Estimates, from a fitted model

# ML-estimated formation enthalpy [eV/at.]; ML-estimated temperature of fusion [K]; ML-estimated volume per atom [Å³]; ML-estimated θ_D [K]
EuZn2InP3 -0.69, 1363, 21.5, 290
La8P11 (Imm2, no. 44) -1.44, 1866, 24.5, 310
cerium(IV) germanate -2.84, 1779, 12.67, 440
Zn3Sb4 -0.10, 781, 25.6, 240
OsF3 -1.48, 799, 13.02, 220
CuGe2Mg -0.13, 794, 17.30, 340
CsGeF3 -2.61, 561, 21.8, 160
H2CrGeO6 -1.50, 660, 11.36, 370
K2Ti3O7 -3.06, 1591, 13.65, 500
Ti2CrNi (Pm-3m) -0.21, 1567, 13.75, 450
HfGe3 (I4/mmm, no. 139) -0.42, 1393, 17.70, 350
ZrBa2 (P63/mmc) 0.08, 1002, 44.3, 120
Ag3NaSe2 -0.42, 1052, 21.9, 170
K4Nb3Te9 -0.76, 1079, 34.1, 140
GaNiW -0.17, 1561, 13.38, 360
Rb3Sr2F7 -3.55, 1256, 20.5, 270
ErBrS (P4/nmm, no. 129) -2.29, 1554, 28.2, 190
Zn3Hf -0.29, 1389, 16.30, 310
Dy2Cl3 -2.12, 1207, 26.6, 220
Ca6SnO8 -3.06, 2425, 13.93, 560
Ni2GaFe -0.26, 1361, 11.93, 320
CoHF -1.22, 841, 8.63, 450
Na4RuO4 -1.58, 1135, 13.50, 370
Sc2MgO4 -3.69, 2612, 11.70, 680
SbI5 (P63/mmc, no. 194) -0.17, 425, 44.4, 97
Li16.42B2Al2 -0.07, 631, 17.35, 390
YAlV2 -0.22, 1614, 18.18, 350
In1.36S0.64 -0.40, 767, 24.7, 190
Er7Cl16 -2.37, 996, 26.1, 200
NdVSe4 (I41/amd, no. 141) -1.24, 1370, 25.6, 200
niobium difluoride -2.57, 1349, 13.28, 330
Zr2Mn3Te -0.48, 1740, 17.47, 320